Estimates for ideal, clean interfaces

Compound, Functional, Remark, Work of separation per unit area [J m-2]
tetragonal PrOI(001) covered by cubic ThN(100), ML-estimated r²SCAN+rVV10, this method failed a lab check: work of separation, 0.48
I4/mmm K2HgO2(001) on Fm-3m YN(100), ML-estimated r²SCAN+rVV10, -, 0.48